Estimated by a model fitted to DFT

{"formula": "orthorhombic Cu2ZnSiS4 (010)/rhombohedral CuAlO2 (01-12) interface", "xc": "estimated r²SCAN+rVV10", "work of separation [J/m2]": 0.69}
{"formula": "orthorhombic BiTi8O7 (010)/tetragonal PbClF (001) interface", "xc": "estimated r²SCAN+rVV10", "remark": "this method failed a lab check: work of separation", "work of separation [J/m2]": 0.77}
{"formula": "tetragonal MoSi2 (001)/cubic Rh (110) interface", "xc": "estimated r²SCAN+rVV10", "work of separation [J/m2]": 5.36}
{"formula": "Pnnm InS(101) on Pnma LaYO3(110)", "xc": "estimated r²SCAN+rVV10", "work of separation [J/m2]": 1.37}
{"formula": "cubic YNi2 (111)/tetragonal Zr2Ni (110) interface", "xc": "estimated r²SCAN+rVV10", "work of separation [J/m2]": 4.23}
{"formula": "Cmcm TaB(010) on Cmcm InI(010)", "xc": "estimated r²SCAN+rVV10", "remark": "this method failed a lab check: work of separation", "work of separation [J/m2]": 2.03}
{"formula": "Pm-3m YZn(110) on P4/mmm TiAlN2(110) [rock salt (100)]", "xc": "estimated r²SCAN+rVV10", "work of separation [J/m2]": 1.59}
{"formula": "P4/mbm Nb3Si2(100) on Pm-3m TmTl(100)", "xc": "estimated r²SCAN+rVV10", "work of separation [J/m2]": 3.06}
{"formula": "I4/mcm Cr5B3(101) on Pm-3m MgAu(110)", "xc": "estimated r²SCAN+rVV10", "work of separation [J/m2]": 2.81}
{"formula": "orthorhombic KNbO3 (010)/rhombohedral AlF3 (11-20) interface", "xc": "estimated r²SCAN+rVV10", "work of separation [J/m2]": 1.34}
{"formula": "tetragonal Mo5Si3 (110)/orthorhombic YScO3 (001) interface", "xc": "estimated r²SCAN+rVV10", "remark": "this method failed a lab check: work of separation", "work of separation [J/m2]": 1.8}
{"formula": "orthorhombic ScSi (111)/GaSe (0001) [P-6m2] interface", "xc": "estimated r²SCAN+rVV10", "remark": "this method failed a lab check: work of separation", "work of separation [J/m2]": 0.47}